The ML-estimated thermal conductivity of V$_3$Se$_2$Te$_5$ (I$\bar{4}$3m, No. 217) is on the order of 3.60 W/(m K).
The room-temperature ML-estimated total thermal conductivity for Sr2H3Br [P-3m1] is approximately 1.7 W/(m K).
The ML-estimated room-temperature thermal conductivity of Ba$_{0.5}$Sr$_{0.5}$Ga$_2$GeS$_6$ is 0.460 W/(m K) at ambient temperature.
As for MgAs$_3$, its ML-estimated room-temperature thermal conductivity is 0.013 W/(cm K).
entry: RbGaSe$_2$ | ML-estimated heat conductivity | 3.1 W/(m K)